Properties predicted by machine learning (not first-principles results).

Task: estimate the ML-HSE06 hybrid DFT result for a-Si<sub>0.85</sub>La<sub>0.15</sub>O<sub>x</sub>N<sub>y</sub> (N/(N+O) = 0.09) (remark: a learned potential made the glass).
Answer: estimated bandgap energy with band tails included 4.99 eV

Q: What does ML-HSE06 hybrid DFT give for a-S₇₄Ge₁₉As₇ (remark: a learned potential made the glass)?
A: The estimated gap without tail states is 3.14 eV.

Task: estimate the ML-HSE06 hybrid DFT result for a-Si₄₁S₂₅Te₁₅Sb₁₀Ga₉ (remark: a learned potential made the glass).
Answer: estimated gap without tail states 1.86 eV

Q: What does ML-r2SCAN meta-GGA give for a-Al₂O₃-TiO₂-Ta₂O₅ (molar ratio 52:42.5:5.5) (remark: a learned potential made the glass)?
A: The estimated bandgap energy with band tails included is 3.18 eV.

Task: estimate the ML-r2SCAN meta-GGA result for a-Si₀.₅₇Sr₀.₂₃Ta₀.₂O₁.₁₄N₀.₄₉ (remark: a learned potential made the glass).
Answer: estimated bandgap energy with band tails included 2.81 eV

Q: What does ML-r2SCAN meta-GGA give for amorphous As69Mg31 oxynitride with 25% N (remark: a learned potential made the glass)?
A: The estimated bandgap energy with band tails included is 2.69 eV.

Q: What does ML-HSE06 hybrid DFT give for a-SiO₂-Y₂O₃-Al₂O₃ (molar ratio 59.2:25.4:15.5) (remark: a learned potential made the glass)?
A: The estimated bandgap energy with band tails included is 5.68 eV.

Task: estimate the ML-HSE06 hybrid DFT result for a-SiO₂-Al₂O₃-MgO-Sc₂O₃ (molar ratio 61.2:20:13.7:5) (remark: a learned potential made the glass).
Answer: estimated bandgap energy with band tails included 5.61 eV

Q: What does ML-HSE06 hybrid DFT give for a-SiO₂-Ta₂O₅ (molar ratio 70.1:29.9) (remark: a learned potential made the glass)?
A: The estimated bandgap energy with band tails included is 5.12 eV.

Task: estimate the ML-r2SCAN meta-GGA result for a-MgO-Al₂O₃-SiO₂-Sc₂O₃ (molar ratio 53.1:17.3:23.5:6.2) (remark: a learned potential made the glass).
Answer: estimated bandgap energy with band tails included 4.08 eV

Q: What does ML-r2SCAN meta-GGA give for amorphous Si76Al16Ti8 oxide (remark: a learned potential made the glass)?
A: The estimated bandgap energy with band tails included is 3.42 eV.

Task: estimate the ML-r²SCAN+D3 result for a-Te₄₈Ge₄₀Ga₁₂ (remark: a learned potential made the glass).
Answer: estimated gap without tail states 1.06 eV

Q: What does ML-r2SCAN meta-GGA give for amorphous Sr51Si28Mg21 oxide (remark: a learned potential made the glass)?
A: The estimated bandgap energy with band tails included is 3.85 eV.

Q: What does ML-r2SCAN meta-GGA give for a-Al₂O₃-TiO₂-Ta₂O₅ (molar ratio 33.3:61.1:5.6) (remark: a learned potential made the glass)?
A: The estimated bandgap energy with band tails included is 3.04 eV.

Task: estimate the ML-r2SCAN meta-GGA result for amorphous Mg56Sr27Si17 oxynitride with 40% N (remark: a learned potential made the glass).
Answer: estimated bandgap energy with band tails included 2.18 eV

Task: estimate the ML-HSE06 hybrid DFT result for amorphous Ge79Al15La6 oxynitride with 17% N (remark: a learned potential made the glass).
Answer: estimated bandgap energy with band tails included 3.91 eV

Q: What does ML-HSE06 hybrid DFT give for a-Sc₂O₃-Al₂O₃-SiO₂ (molar ratio 33.9:27.4:38.7) (remark: a learned potential made the glass)?
A: The estimated bandgap energy with band tails included is 5.44 eV.

Task: estimate the ML-r2SCAN meta-GGA result for a-SiO₂-Ta₂O₅-MgO (molar ratio 54.8:27.4:17.8) (remark: a learned potential made the glass).
Answer: estimated bandgap energy with band tails included 3.83 eV

Q: What does ML-r2SCAN meta-GGA give for amorphous Al77Si13Sc10 oxide (remark: a learned potential made the glass)?
A: The estimated bandgap energy with band tails included is 4.28 eV.

Q: What does ML-HSE06 hybrid DFT give for a-Al₂O₃-Sc₂O₃-TiO₂-GeO₂ (molar ratio 51.4:32.1:9.2:7.3) (remark: a learned potential made the glass)?
A: The estimated bandgap energy with band tails included is 4.81 eV.

Q: What does ML-r2SCAN meta-GGA give for a-Ta₀.₄Y₀.₃₃Si₀.₂₇O₁.₀₂N₀.₆₈ (remark: a learned potential made the glass)?
A: The estimated bandgap energy with band tails included is 2.79 eV.

Q: What does ML-HSE06 hybrid DFT give for a-Te₇₈As₁₈Sb₄ (remark: a learned potential made the glass)?
A: The estimated gap without tail states is 1.16 eV.

Task: estimate the ML-r²SCAN+D3 result for a-Te₈₇Si₁₀Ga₃ (remark: a learned potential made the glass).
Answer: estimated gap without tail states 0.95 eV

Task: estimate the ML-r2SCAN meta-GGA result for amorphous Sb58Sc42 oxide (remark: a learned potential made the glass).
Answer: estimated bandgap energy with band tails included 3.00 eV